KCsTe2O6F2 (Cmc2_1), Va_{F} by ML-HSE06 (remark: further charges may be stable) → transition level ε(+/0) measured from the VBM 2.58 eV
Ba4SbAsO (I4mm), Va_{O} by ML-DD-RSH-CAM (remark: further charges may be stable) → transition level ε(+/0) measured from the VBM 1.39 eV
Lu2BaO4 (Pnma), Ce_{Lu} by ML-r²SCAN with HSE06 band edges (remark: further charges may be stable) → transition level ε(+/0) measured from the VBM 3.16 eV
YN (Fm-3m), Y_{i} by ML-HSE06 (remark: further charges may be stable) → transition level ε(+/0) measured from the VBM 1.04 eV
GeS4 (P1), Zr on Ge's site by ML-HSE06 (remark: further charges may be stable) → transition level ε(+/0) measured from the VBM 0.21 eV
Ga3InP4 (P-43m), Ga_{i} by ML-r²SCAN with HSE06 band edges (remark: further charges may be stable) → transition level ε(+/0) measured from the VBM 2.05 eV
AlPO4 (P3121), Te on O's site by ML-r²SCAN with HSE06 band edges (remark: further charges may be stable) → transition level ε(+/0) measured from the VBM 2.11 eV
Ag4Rb2Se3 (C222_1), Rb_{i} by ML-HSE06 (remark: further charges may be stable) → transition level ε(+/0) measured from the VBM 0.98 eV
Na2AuSb (Cmcm), interstitial Au by ML-r²SCAN+rVV10 with HSE06 band edges (remark: further charges may be stable) → transition level ε(+/0) measured from the VBM 0.66 eV
Y2CaO4 (Pnma), F_{O} by ML-r²SCAN with HSE06 band edges (remark: further charges may be stable) → transition level ε(+/0) measured from the VBM 5.17 eV
Al2MgSiN4 (I-42m), As_{N} by ML-DD-RSH-CAM (remark: further charges may be stable) → transition level ε(+/0) measured from the VBM 1.81 eV
ScF3 (Cmcm), F_{i} by ML-r²SCAN with HSE06 band edges (remark: further charges may be stable) → transition level ε(+/0) measured from the VBM 1.12 eV
Be7SiN6 (Cmc2_1), Va_{N} by ML-DD-RSH-CAM (remark: further charges may be stable) → transition level ε(+/0) measured from the VBM 4.77 eV
PbSiS4 (I-4), Br_{S} by ML-r²SCAN with HSE06 band edges (remark: further charges may be stable) → transition level ε(+/0) measured from the VBM 1.62 eV
La2MoO6 (P-3), O on La's site by ML-r²SCAN with HSE06 band edges (remark: further charges may be stable) → transition level ε(+/0) measured from the VBM 1.51 eV
Hf3GeO8 (I-42m), Sc_{Hf} by ML-HSE06 (remark: further charges may be stable) → transition level ε(+/0) measured from the VBM 0.60 eV
monoclinic TiBa2O4, As_{O} by ML-HSE06 (remark: further charges may be stable) → transition level ε(+/0) measured from the VBM 2.92 eV
AuPS4 (P-1), Zr_{i} by ML-DD-RSH-CAM (remark: further charges may be stable) → transition level ε(+/0) measured from the VBM 1.44 eV
AgGaTeSe (Cc), Pr on Ag's site by ML-HSE06 (remark: further charges may be stable; 4f levels left out) → transition level ε(+/0) measured from the VBM 1.19 eV
HfOS (P6_3mc), Cl_{S} by ML-r²SCAN+rVV10 with HSE06 band edges (remark: further charges may be stable) → transition level ε(+/0) measured from the VBM 3.29 eV
AlInN2 (Pmc2_1), Sn_{In} by ML-r²SCAN with HSE06 band edges (remark: further charges may be stable) → transition level ε(+/0) measured from the VBM 2.48 eV
ScAsO4 (I41/amd), N on O's site by ML-r²SCAN with HSE06 band edges (remark: further charges may be stable) → transition level ε(+/0) measured from the VBM 1.75 eV
BeMgSe2 (I-42d), Se_{Mg} by ML-HSE06 (remark: further charges may be stable) → transition level ε(+/0) measured from the VBM 0.81 eV
CuRuO2 (R-3m), interstitial Ru by ML-HSE06 (remark: further charges may be stable) → transition level ε(+/0) measured from the VBM 0.88 eV
AgTmSe2 (P2_12_12_1), Pa_{Tm} by ML-HSE06 (remark: further charges may be stable; 4f levels left out) → transition level ε(+/0) measured from the VBM 0.96 eV
Y2CdO4 (P2_1/c), F_{O} by ML-HSE06 (remark: further charges may be stable) → transition level ε(+/0) measured from the VBM 4.00 eV
Ru4ThAs10P2 (P-1), Nb_{Th} by ML-HSE06 (remark: further charges may be stable) → transition level ε(+/0) measured from the VBM 0.29 eV
Ba2ZnO3 (C2/c), La on Ba's site by ML-r²SCAN with HSE06 band edges (remark: further charges may be stable) → transition level ε(+/0) measured from the VBM 4.18 eV
Ta2WO8 (C2/c), Ta_{W} by ML-HSE06 (remark: further charges may be stable) → transition level ε(+/0) measured from the VBM 0.70 eV
Mg36La2O39 (P-4m2), N_{La} by ML-r²SCAN with HSE06 band edges (remark: further charges may be stable) → transition level ε(+/0) measured from the VBM 1.36 eV
BaSb2O6 (P-31m), Rh_{O} by ML-r²SCAN with HSE06 band edges (remark: further charges may be stable) → transition level ε(+/0) measured from the VBM 2.61 eV